Surrogate-model predictions for materials that may not exist:

Crystal; Symmetry; System; Theory; Remark; Result
PoSe; P42/m; polonium interstitial migration, ion charge: 2, path: the easiest; ML-HSE06 on a learned potential's paths; -; migration barrier 0.29 eV
BaSr2AlO4F; I4/mcm; La on Ba's site, in the growth that favours it most; ML-r2SCAN with HSE06 band edges; further charges may be stable; formation energy with Fermi level in mid gap -0.50 eV
BaO4W; I41/a; barium vacancy (Va_Ba) diffusion, ion charge: 2, path: the easiest; ML-HSE06 on a learned potential's paths; -; migration barrier 1.48 eV
W3MoTe2Se6; R3m; temperature: 300; ML-r2SCAN+rVV10; -; mean lattice thermal conductivity with one isotope of each element at 300 K by the Boltzmann equation in r2SCAN 31.9 W/(m K)
AlN (11-20) [P63mc] with an Ag (110) [Fm-3m] overlayer; -; -; ML-r2SCAN+rVV10 with HSE06 band edges; this method failed a lab check; electron barrier 2.80 eV
In2Ir5K2Sn8(0001) slab; P63/mmc; -; ML-r2SCAN+rVV10; -; surface energy 0.36 J/m²
Ga8Ge7N8O8Sn; Cm; -; ML-r2SCANh; -; estimated band gap 2.45 eV
crystalline Mo3ZrC4 electrode on a-Al2O3; -; -; ML-r²SCAN; "a learned potential made the glass; this method failed a lab check"; effective work function 4.04 eV